At the ML-r2SCAN level, YBiSc2S6 [R3] shows an average lattice thermal conductivity κL at 300 K without isotope scattering (Boltzmann transport equation, r2SCAN) of 2.51 W/m-K. At the ML-r2SCAN+U and PBEsol+U level, AlNi2O2F7 [C2/c] shows a static εr of 5.08. According to ML-r2SCAN, Zr4CoBi2 [I4/mcm] has a predicted Eg of 0.00 eV. According to ML-r2SCAN+U, TiV2O6 [C2/m] has a formation energy per atom of -2.73 eV atom⁻¹. According to an ML model of the study of a defect (r2SCAN, against HSE06's band edges), the hydrogen interstitial (H_i) in Li2BeCl4 [Pnma] (remark: further charges may be stable) has a mid-gap defect formation energy in the most favourable chemical-potential limit of 2.49 eV. According to ML-r2SCAN+rVV10, bilayer LaBiTe3 (remark: this method failed a lab check) has a W_sep of 0.282 J/m². At the ML-r2SCAN level, BaSn(O2)2 [C2] (remark: without LO-TO splitting) shows a highest-frequency Γ mode without LO–TO splitting of 835 1/cm. At the ML-r2SCAN+rVV10 level, Fr2HgCeI6 [I4/mmm] shows a hole effective mass of 1.33 m_e. According to ML-r2SCAN+rVV10, a two-layer La2TeS2 slab (remark: this method failed a lab check) has a W_sep of 0.320 J/m². According to ML-HSE06, on the structure from r2SCAN, CrSO3 [Pnma] has a high-frequency dielectric constant ε∞ of 3.52. According to ML-r2SCAN+rVV10, zirconium-selenium glass (49 at.% Zr and 51 at.% Se) (remark: a learned potential made the glass) has a Young's modulus of 85 GPa. According to ML-r2SCAN+rVV10, WSe2 monolayer contacted by Sb(01-12) has an energy per unit area to separate the interface into unrelaxed slabs of 0.35 J/m². According to ML-HSE06+D3, RbKCl2 [R-3m] has a formation energy per atom of -2.17 eV atom⁻¹. At the ML-r2SCAN+U level, NaMn3O6 [R3] shows an incompressibility of 120 GPa. According to ML-r2SCAN, CsBeH3 [P2_1/c] has an incompressibility of 13.9 GPa. At the ML-r2SCAN level, the (001) surface of NiBi6PdRh4 [Pmmm] shows a H adsorption energy (r2SCAN) of -0.24 eV.